# Surrogate-model predictions for materials that may not exist (not calculations)

crystal	symmetry	system	method	remark	result
KCuUS4	P-1, triclinic	-	ML-r2SCAN and r2SCAN+rVV10	-	electronic dielectric constant 7.69
SbMo5Te8	C2/m	(201) surface	ML-r²SCAN	-	work function 4.87 eV
BaFe2MgO5	Immm	(101) surface	ML-r2SCAN+U	-	surface energy 1.20 J/m²
Hg2As3P	P21	C on P's site, in the growth that favours it most	ML-r2SCAN with HSE06 band edges	further charges may be stable	energy of defect formation with the Fermi level at the gap centre 2.52 eV
a-Si0.87B0.13O0.87N0.71	-	-	ML-r2SCAN with HSE06's shift	a learned potential made the glass; this method failed a lab check	estimated optical band gap E_g from the Tauc plot 5.15 eV
NiSb3O6	P-3, trigonal	at 300 kelvin	ML-r2SCAN+U	-	κ_lat without phonon-isotope scattering 2.73 W m⁻¹ K⁻¹
InSrF5	P-1	-	ML-r²SCAN	-	effective mass of electrons 0.62 m_0
InGa3O6	P-1, triclinic	Au_Ga defect, defect formation energy minimized over growth conditions	ML-r2SCAN with HSE06 band edges	further charges may be stable	energy of defect formation with the Fermi level at the gap centre 2.98 eV
Ti2CTe	P6_3/mmc, hexagonal	-	ML-r²SCAN	-	ħω_p 3.20 eV
rhombohedral InSe(0001)/zinc-blende AlN(110) junction	-	-	ML-r2SCAN+rVV10 with HSE06 band edges	-	ΔE_v (film relative to the substrate) 1.11 eV
K4RuO4	C2, monoclinic	-	ML-r²SCAN	-	effective mass of electrons 25.6 m_0
Ba2FeSi4Ni4O15	P-1	(001) surface	ML-r2SCAN+U	-	surface energy 0.86 J/m²
OsNS	P2_1/c, monoclinic	-	ML-r2SCAN+rVV10	-	shear modulus G 182 GPa
monoclinic In6S7(001) on orthorhombic Y3Ge5(011)	-	-	ML-r2SCAN+rVV10	this method failed a lab check	work per unit area to separate the interface into two free surfaces 1.09 J/m²
amorphous Al60Si40 oxynitride with 22% N	-	-	an ML model of a learned potential	-	density 2.78 g cm⁻³
Ni2ScO4	Fd-3m, cubic	-	ML-r2SCAN, quasi-harmonic to first order	-	average linear CTE at 300 K (r2SCAN) 5.8 ppm/°C
SnZrO3	Pbam, orthorhombic	migration of the Sn vacancy, ion charge: 2, path: the easiest	ML-r2SCAN on a learned potential's paths	-	diffusion barrier 1.90 eV
Ba4MgSi2N6	Fddd, orthorhombic	Ti_Si defect	ML-HSE	further charges may be stable	(0/−1) defect level above the top of the valence band 2.60 eV
Ga	R-3m, rhombohedral	isolated Al solute atom	ML-r2SCAN+rVV10	-	solution enthalpy referenced to the pure solute element 0.35 eV
amorphous Ga31Te51Se18	-	-	an ML model of a learned potential	-	density 5.09 g cm⁻³
Cd(OH)F	R-3m, rhombohedral	-	ML-HSE06+D3	-	estimated band gap 3.77 eV
ZrAlPoS2Br3	Fmm2	-	ML-r2SCAN+rVV10	-	compression modulus 17.1 GPa
ZnSe0.375Te0.625/In0.875Al0.125P interface, strained to ZnSe0.9375Te0.0625 (001)	-	-	ML-HSE06 with spin–orbit coupling	this method failed a lab check	ΔE_v (first layer relative to the second layer) 0.40 eV
HfZrSn2O6	C2, monoclinic	-	ML-DD-RSH-CAM with spin-orbit coupling	-	estimated band gap 3.39 eV